## Sr-terminated orthorhombic perovskite-type SrZrO3 (010) covered by Cu (111)
ML-r2SCAN+rVV10 results
remark: this method failed a lab check
work of separation (WoS): 0.9 J m-2

## Pt-terminated delafossite-type PtCoO2 (0001) covered by Bi (0001)
ML-r2SCAN+rVV10 results
remark: this method failed a lab check
work of separation (WoS): 2.8 J m-2

## FeSi-type CoSi (001) covered by Sb (0001)
ML-r2SCAN+rVV10 results
remark: this method failed a lab check
work of separation (WoS): 1.2 J m-2

## rutile-type SnO2 (101) covered by Rh (001)
ML-r2SCAN+rVV10 results
remark: this method failed a lab check
work of separation (WoS): 2.4 J m-2

## Co2Si-type Ni2Si (210) covered by Be (0001)
ML-r2SCAN+rVV10 results
remark: this method failed a lab check
work of separation (WoS): 3.4 J m-2

## rock salt-type MgO (110) covered by Cd (0001)
ML-r2SCAN+rVV10 results
remark: this method failed a lab check
work of separation (WoS): 1.1 J m-2

## Bi(0001) on SiO2(001) (α-cristobalite structure)
ML-r2SCAN+rVV10 results
remark: this method failed a lab check
work of separation (WoS): 0.8 J m-2

## B-terminated aluminium diboride-type ScB2 (11−21) covered by Sc (0001)
ML-r2SCAN+rVV10 results
remark: this method failed a lab check
work of separation (WoS): 4.8 J m-2

## Ru(0001) on Ti-ended Ti2SnC(0001) (211 MAX structure)
ML-r2SCAN+rVV10 results
remark: this method failed a lab check
work of separation (WoS): 5.7 J m-2

## TiSi2 (111) (C54 type) covered by TiN (001)
ML-r2SCAN+rVV10 results
remark: this method failed a lab check
work of separation (WoS): 1.4 J m-2

## Mo-terminated A15-type Mo3Si (001) covered by Ag (001)
ML-r2SCAN+rVV10 results
remark: this method failed a lab check
work of separation (WoS): 2.5 J m-2

## α-MoB-type MoB (112) covered by Rh (001)
ML-r2SCAN+rVV10 results
remark: this method failed a lab check
work of separation (WoS): 5.1 J m-2

## N-terminated antiperovskite-type Ti3AlN (001) covered by Bi (0001)
ML-r2SCAN+rVV10 results
remark: this method failed a lab check
work of separation (WoS): 0.9 J m-2

## Os(0001) on BeAl2O4(101) (olivine structure)
ML-r2SCAN+rVV10 results
remark: this method failed a lab check
work of separation (WoS): 1.4 J m-2

## orthorhombic perovskite-type CaZrO3 (001) covered by Ni (001)
ML-r2SCAN+rVV10 results
remark: this method failed a lab check
work of separation (WoS): 1.7 J m-2

## Ir(001) on ZrN(001) (rock salt structure)
ML-r2SCAN+rVV10 results
remark: this method failed a lab check
work of separation (WoS): 4.3 J m-2

## V(110) on IrO2(100) (rutile structure)
ML-r2SCAN+rVV10 results
remark: this method failed a lab check
work of separation (WoS): 5.9 J m-2

## Au(001) on SnO(001) (litharge structure)
ML-r2SCAN+rVV10 results
remark: this method failed a lab check
work of separation (WoS): 1.2 J m-2

## CrB-type VB (101) covered by CuPd (110)
ML-r2SCAN+rVV10 results
remark: this method failed a lab check
work of separation (WoS): 3.9 J m-2

## rock salt-type MgO (001) covered by Sr (111)
ML-r2SCAN+rVV10 results
remark: this method failed a lab check
work of separation (WoS): 0.4 J m-2

## orthorhombic perovskite-type NaTaO3 (001) covered by CuZn (110)
ML-r2SCAN+rVV10 results
remark: this method failed a lab check
work of separation (WoS): 0.7 J m-2

## SiC (110) (zinc blende type) covered by W (110)
ML-r2SCAN+rVV10 results
remark: this method failed a lab check
work of separation (WoS): 4.2 J m-2

## spinel-type MgAl2O4 (001) covered by Ag (001)
ML-r2SCAN+rVV10 results
remark: this method failed a lab check
work of separation (WoS): 0.7 J m-2

## Cu(111) on Si3N4(0001) (β-silicon nitride structure)
ML-r2SCAN+rVV10 results
remark: this method failed a lab check
work of separation (WoS): 1.7 J m-2